Rough figures, taken from calculations and perturbed at random

According to approximate HSE06, the Nb_Zr-F_i complex in monoclinic ZrO2 (P21/c) (remark: Nb_Zr–F_i can rearrange into a lower defect; the host may rearrange around F_i(0); F_i can rearrange into a lower defect) has a binding energy for all-neutral constituents of 2.76 eV.
According to approximate HSE06, a complex of C occupying one Si site and Mg substituting for Si at nearest-neighbour separation in α-quartz SiO2 (remark: C_Si–Mg_Si(+2) can rearrange into a lower defect; the host may rearrange around C_Si–Mg_Si(+2); the host may rearrange around C_Si–Mg_Si(+1); C_Si–Mg_Si can rearrange into a lower defect) has a +2/+1 ionization level above the VBM of 0.25 eV.
At the approximate HSE06 level, Ti on Hf's site next to a vacancy of Hf in hafnon, HfSiO4 shows a ε(0/-2) above the valence band maximum of 1.83 eV.
According to approximate HSE06, the O interstitial adjacent to the C interstitial in 4H-SiC has a stabilization energy of the pair in C_i(+2) + O_i(0) → C_i–O_i(+2) of 3.16 eV.
At the approximate HSE06 level, substitutional F on the O sublattice paired with a Ga vacancy in beta-Ga2O3 (C2/m) shows an energy of the 0/-1 transition above the valence band top of 1.37 eV.
According to approximate HSE06, magnesium replacing a carbon atom next to oxygen substituting for carbon in diamond has a binding energy associated with Mg_C(0) + O_C(+1) → Mg_C–O_C(+1) of 5.65 eV.
At the approximate r2SCAN level, Cu migration by the vacancy mechanism in NiSi2 (Fm-3m) (fluorite-type, on Ni's site, paired with a vacancy of Ni) (remark: In r2SCAN the search met a form with two or more host atoms on other elements' sites, 2.9 eV under the path's top) shows a long-range migration barrier (in all three dimensions) of 3.11 eV.
According to approximate r2SCAN, interstitial tantalum diffusion in WSe2 (P63/mmc) (bulk 2H, charge 0, unpaired electrons: 5) (remark: If the spin changes on the way, to 1 unpaired electrons, the barrier in r2SCAN could be as low as 1.43 eV; If the spin changes on the way, to 3 unpaired electrons, the barrier in r2SCAN in the smaller cell could be as low as 1.36 eV) has a migration barrier (within the (0 0 1) plane) of 1.73 eV.
At the approximate HSE06 level, Sb_int, q = +3 in zircon, ZrSiO4 shows a long-range migration barrier (along [0 0 1]) of 2.05 eV.
According to approximate HSE06, a complex of Sr at a Hf site and Zr at a Hf site in monoclinic HfO2 (P21/c) has a transition level above valence band (-1/-2) of 0.71 eV.
At the approximate HSE06 level, the first-neighbour pair formed by the F_i defect and B at a site normally held by Si in Si-I shows a binding energy (positive if they attract) (Fermi level at mid-gap) of 0.5 eV.
At the approximate r2SCAN level, vacancy-assisted Sc on Mg sites (with V_Mg) with charge -1 in MgO (Fm-3m) (rock-salt) shows a long-range migration barrier (in all three dimensions) of 2.76 eV.
According to approximate r2SCAN, Ir-site Ag with an adjacent Ir vacancy in fcc Ir has a kinetic barrier to long-range diffusion (in all three dimensions) of 2.29 eV.
According to approximate HSE06, As substituting for N next to B substituting for Ga in wurtzite GaN (remark: As_N–B_Ga(+4) may not be converged) has a E(+4/+2) − E_VBM of 0.45 eV.
At the approximate HSE06 level, substitutional Mg on the In sublattice next to Zn in place of one In atom in bixbyite In2O3 (Ia-3) shows a binding energy for Mg_In(-1) + Zn_In(-1) → Mg_In–Zn_In(-2) of -0.25 eV.
At the approximate HSE06 level, a vacant O site and the Ta-on-Hf substitution on neighbouring sites in HfZrO4 (Pc) (an ordered alloy) shows a binding energy (attraction positive) for Ta_Hf(0) + v_O(0) → Ta_Hf–v_O(0) of 0.44 eV.
At the approximate HSE06 level, the S_N-Si_Al pair in wurtzite AlN shows a pair binding energy (S_N(+1) + Si_Al(+1) → S_N–Si_Al(+2)) of -0.49 eV.
According to approximate HSE06, Hf on In's site next to a vacancy of Ga in InGaZnO4 (P2/m) (an ordered alloy) (remark: Hf_In–v_Ga can rearrange into a lower defect; the host may rearrange around v_Ga(0); v_Ga can rearrange into a lower defect) has a neutral-state association energy of 1.74 eV.
At the approximate HSE06 level, C on Al's site next to Ca on Al's site in α-Al2O3 shows a binding energy (positive if they attract) (C_Al(+2) + Ca_Al(+1) → C_Al–Ca_Al(+3)) of 0.58 eV.
At the approximate HSE06 level, Na on Ca's site next to interstitial F in fluorite CaF2 shows a 0/-1 thermodynamic level (from VBM) of 1.23 eV.
At the approximate HSE06 level, the interstitial P atom carrying total charge -1 in orthorhombic YF3 shows a rate-limiting migration barrier (along [0 1 0]) of 1.15 eV.
At the approximate HSE06 level, substitutional Al on the B sublattice paired with a missing B atom in bulk hexagonal BN (remark: Al_B–v_B(0) has rearranged away from the named sites) shows a position of the 0/-1 level above the VBM of 3.08 eV.
According to approximate HSE06, vacancy-assisted B on Ge sites (with V_Ge) in the -1 charge state in Ge (diamond-cubic) (remark: At the lowest form or the saddle a carrier is only weakly bound, and spreads over much of the supercell) has a migration barrier (in all three dimensions) of 2.45 eV.
According to approximate HSE06, Al on Y's site next to a vacancy of O in C-type Y2O3 has a (+1/0) level measured from the valence band maximum of 4 eV.